Properties predicted by machine learning for materials that may not exist (not simulated directly)

Within ML-r2SCAN with HSE06 band edges, a Mn-on-Sc substitution in Y3ScSe6 (Cmc21) (at the defect's most favorable μ limit) (remark: further charges may be stable) is found to have a formation energy with Fermi level at valence band top (charge +1) of 0.12 eV.
La4HfZrS10 (Pmn21) was studied in ML-r2SCAN meta-GGA, where its widest phonon gap equals 10 cm-1.